Every entry in this file is a machine-learned estimate of what the listed functional would return, not a calculated or measured result. Some random noise has been added.

The segregation energy per dopant atom for an extra Fe atom between lattice sites at the C₄₉-TiSi₂/Ge(110) interface (remark: an idealized interface), according to ML-predicted r²SCAN, is -3.9 eV.
Our ML-predicted r²SCAN estimate of the segregation energy per atom (most stable interface position minus a position inside the semiconductor) for one Ru atom in an interstitial position at an interface site in the TaB₂/SiGe(110) stack (remark: an idealized interface) is about -1.5 eV.
Property: segregation energy (best interface site versus semiconductor bulk, negative values favour pile-up); system: NiGa (CsCl type) on Si(111) with Sn substituting for Si at the interface (remark: an idealized interface); ML-predicted r²SCAN value: about -0.2 eV.
As for interstitial Au at the interface of Si(100) with an overlayer of AlO₁.₂₉N₀.₁₄ (remark: an idealized interface; a learned potential made the glass), the bulk-to-interface segregation energy with ML-predicted r²SCAN comes out at -0.9 eV.
According to ML-predicted r²SCAN, the interface segregation energy (lowest-energy interface site minus semiconductor bulk site) for an interstitial Cu atom at the interface between RhSi and SiGe(100) (remark: an idealized interface) equals -1.78 eV.
The ML-predicted r²SCAN best-site segregation energy for Au (fcc) on Si(100) with the S interstitial at the interface (remark: an idealized interface) is -1.47 eV.
The ML-predicted r²SCAN data give the minimum segregation energy (interface minus semiconductor interior, at the most favourable site) for an extra Na atom between lattice sites at the Ge(100) face beneath a layer of Lu₀.₈Nb₀.₂O₁.₇ (remark: an idealized interface; a learned potential made the glass) as about -2.6 eV.
With the ML-predicted r²SCAN functional, the bulk-to-interface segregation energy for a substitutional Bi atom where WNi₄ (relaxed from COD 1523560) meets Ge(111) (remark: an idealized interface) works out to -1.2 eV.
[ML-predicted r²SCAN] The segregation energy (energy change on moving the dopant from inside the semiconductor to its most stable interface site) for an interstitial Zr atom in the interfacial region of HfRh₃ (relaxed from COD 1537856)/Si(111) (remark: an idealized interface) is -2.9 eV.
Within ML-predicted r²SCAN, the segregation energy (energy change on moving the dopant from inside the semiconductor to its most stable interface site) for an interface between IrSi and Si(110) containing the F_i defect (remark: an idealized interface) comes to about -1.6 eV.
Within the ML-predicted r²SCAN approximation, the dopant segregation energy (best interface site relative to the semiconductor interior, negative if the interface is preferred) for Be on a host lattice site in the interfacial region of Ba₀.₈La₀.₂O₁.₁/Si(100) (remark: an idealized interface; a learned potential made the glass) takes the value -1.8 eV.
Applied to an interface between Zr₅Ge₃ and Si(110) containing an extra W atom between lattice sites (remark: an idealized interface), ML-predicted r²SCAN gives the interfacial dopant segregation energy as -2.2 eV.
Based on ML-predicted r²SCAN, the solute segregation energy (energy with the dopant at its preferred interface site less that with it in the semiconductor) for a single Ag interstitial at the interface of Si(111) with an overlayer of Pd (remark: an idealized interface) is estimated at about -1.8 eV.
The ML-predicted r²SCAN data give the segregation energy for an interface between V and Ge(100) containing an extra Sc atom between lattice sites (remark: an idealized interface) as about -2.1 eV.
In the ML-predicted r²SCAN description of an extra Co atom between lattice sites at the boundary between Ge(110) and a film of MoSi₂ (remark: an idealized interface), the segregation energy per atom (most stable interface position minus a position inside the semiconductor) is -2.19 eV.
